NaAl₂SbS₂ in I4̄m2 | ML-r2SCAN+D4 | E_f -0.94 eV per atom